intermetallic Sc2ZrGa4 (space group I4/mmm, No. 139) was studied in ML-r²SCAN, where its formation energy from the elements equals -0.6 eV/atom.
Within ML-r²SCAN, CoNi2Pt6 (space group P-1) is found to have a formation energy from the elements of -0.1 eV/atom.
Within ML-r²SCAN, intermetallic CaFe2Ir (space group Cmcm, No. 63) is found to have a formation energy from the elements of -0.1 eV/atom.
Zn3Ni5Ag2Pd2Pt2 (space group I4mm) was studied in ML-r²SCAN, where its formation energy from the elements equals -0.2 eV/atom.
Within ML-r²SCAN, SrCsO2 (space group C2/m) is found to have a formation energy from the elements of -1.9 eV/atom.
Within ML-r²SCAN, aluminum titanium molybdenum oxide (Al15TiMo8O48) (space group P312, No. 149) is found to have a formation energy from the elements of -2.8 eV/atom.
Within ML-r²SCAN, intermetallic Y3Zn2In9 (space group Immm, No. 71) is found to have a formation energy from the elements of -0.3 eV/atom.
Within ML-r²SCAN+rVV10, In3Co2Si2Te14Mo3Au3 (space group P21, No. 4) is found to have a formation energy from the elements of -0.2 eV/atom.